Surrogate-model predictions

With ML-predicted r²SCAN+rVV10, we obtain for orthorhombic zinc silicon nitride (010) with a cubic Ba$_{3}$SnO (110) overlayer (remark: this method failed a lab check: work of separation) a work of separation of 1.25 J/m².

Calculations on tetragonal zirconium silicon sulfide (001) with a cubic LaNi$_{2}$ (100) overlayer with ML-predicted r²SCAN+rVV10 yield a work of separation of 1.84 J/m².